Properties predicted by machine learning for materials that may not exist

ML-r2SCAN with HSE06 band edges run on CdZnGe2P4 in I-4, Ce on Cd's site (remark: further charges may be stable) finished: ε(+/0) − Ev = 1.68 eV
ML-DFT-HSE06 run on ordered Hg0.75Zn0.25Te in P-43m, samarium substituting for mercury (remark: further charges may be stable; 4f levels left out) finished: ε(+/0) − Ev = 0.51 eV